These calculated values have been blurred a little, so none is exact

Compound, Case, Method, Remark, (+1/0) CTL above the VBM [eV]
baddeleyite-type HfO2, complex of Sr at the Hf position and Al at the Hf position, approximate HSE06, the host may rearrange around Al_Hf–Sr_Hf(+1); a lower state of Al_Hf–Sr_Hf(+1) may be missing; the host may rearrange around Al_Hf–Sr_Hf(0), -0.16